crystal, functional, remark, dielectric constant κ (static)
amorphous Sc₂₀.₈Al₁₁.₆La₆B₁.₆O₆₀, ML-r2SCAN, a learned potential made the glass, 17.1
amorphous In₃₀Y₁₀O₆₀, ML-r2SCAN, a learned potential made the glass, 16.7
amorphous SiSeS (atomic ratio Si:Se:S = 31:21:48), ML-r2SCAN, a learned potential made the glass, 4.86
"amorphous Al–Nb–B–Mg–O–N (19 at.% Al, 8.6 at.% Nb, 8.2 at.% B, 7.3 at.% Mg, 31.3 at.% O and 25.6 at.% N)", ML-r2SCAN, a learned potential made the glass, 12.2
"amorphous Si–W–Zr–O–N (25.43 at.% Si, 6.61 at.% W, 0.99 at.% Zr, 55.59 at.% O and 11.39 at.% N)", ML-r2SCAN, a learned potential made the glass, 6.01
amorphous Sr₄₁.₉Ta₄.₇O₅₃.₅, ML-r2SCAN, a learned potential made the glass, 14.2
amorphous Al72Hf17Y11 oxide, ML-r2SCAN, a learned potential made the glass, 11.5
amorphous AsSe (atomic ratio As:Se = 13:87), ML-r2SCAN, a learned potential made the glass, 9.0
amorphous Ti₁₉.₉Zn₁₃.₂Ta₂.₆Al₁.₉O₆₂.₄, ML-r2SCAN, a learned potential made the glass, 23.1
"amorphous Zr–Al–Hf–O–N (20.3 at.% Zr, 13.4 at.% Al, 6.9 at.% Hf, 29.7 at.% O and 29.7 at.% N)", ML-r2SCAN, a learned potential made the glass, 22.3
amorphous Ta₁₆Si₁₄.₇O₆₉.₃, ML-r2SCAN, a learned potential made the glass, 9.1
amorphous Zn₃₄.₃Mg₈.₆Sn₄.₈O₅₂.₄, ML-r2SCAN, a learned potential made the glass, 12.3
amorphous Si69Ti27B4 oxide, ML-r2SCAN, a learned potential made the glass, 5.80
amorphous W₁₂.₄Ge₁₁.₂La₆.₇O₆₉.₇, ML-r2SCAN, a learned potential made the glass, 10.6
"amorphous Hf–Si–Ti–O–N (23.5 at.% Hf, 10 at.% Si, 5 at.% Ti, 30.8 at.% O and 30.8 at.% N)", ML-r2SCAN, a learned potential made the glass, 20.2
amorphous Zn₁₆Al₁₄.₄Si₁₀.₇O₅₈.₉, ML-r2SCAN, a learned potential made the glass, 8.4
amorphous Zr₃₁.₉Y₁.₇O₆₆.₄, ML-r2SCAN, a learned potential made the glass, 24.0
amorphous P₂₁.₂K₈.₉Si₄.₁O₆₅.₈, ML-r2SCAN, a learned potential made the glass, 5.60
"amorphous SiN:H (39 at.% Si, 18 at.% N and 43 at.% H, mass density 2.211 g cm⁻³)", ML-r2SCAN, a learned potential made the glass, 8.5
amorphous Ti₁₄.₈Zn₁₂.₆Ta₈.₇O₆₃.₉, ML-r2SCAN, a learned potential made the glass, 22.1
"amorphous BCN:H (29 at.% B, 38 at.% C, 30 at.% N and 3 at.% H, mass density 2.965 g cm⁻³)", ML-r2SCAN, a learned potential made the glass, 9.4
69.5Al2O3·20.3SiO2·10.2SrO glass, ML-r2SCAN, a learned potential made the glass, 8.2
amorphous Ag58Zr42 oxynitride with 12% N, ML-r2SCAN, a learned potential made the glass, 21.8
amorphous In₂₅.₈Sn₆.₃Si₂.₆W₂.₂O₆₃.₁, ML-r2SCAN, a learned potential made the glass, 15.5
amorphous Zr₁₉.₃Ge₁₁.₇Mg₃.₄O₆₅.₅, ML-r2SCAN, a learned potential made the glass, 16.0
"amorphous Al–Hf–O–N (36.3 at.% Al, 4.9 at.% Hf, 47.6 at.% O and 11.2 at.% N)", ML-r2SCAN, a learned potential made the glass, 10.3
amorphous Ca62Pd29Sn9 oxide, ML-r2SCAN, a learned potential made the glass, 13.8
amorphous La57Pd31Ba12 oxide, ML-r2SCAN, a learned potential made the glass, 19.6
amorphous Nb82Hf18 oxide, ML-r2SCAN, a learned potential made the glass, 21.9
amorphous InSiTe (atomic ratio In:Si:Te = 35:13:52), ML-r2SCAN, a learned potential made the glass, 20.5
amorphous BiAsSeS (atomic ratio Bi:As:Se:S = 24:28:21:27), ML-r2SCAN, a learned potential made the glass, 19.0
amorphous Si51Te42In7, ML-r2SCAN, a learned potential made the glass, 14.1